# Surrogate-model predictions for possibly hypothetical materials (not first-principles results)

Compound, Symmetry, Method, Ionization energy [eV]
GaGe2Se(0001) surface, "P-3m1, trigonal", ML-r²SCAN+rVV10, 4.97
Ca2GeS2Se2(010) surface, "Ama2, orthorhombic", ML-DFT-r2SCAN, 5.22